Machine-learning estimates, not calculations

When the first-neighbour pair formed by an extra O atom between lattice sites and the O-on-Al substitution in alpha-Al2O3 is calculated with ML-estimated HSE06, the binding energy of the -1 complex is 3.12 eV.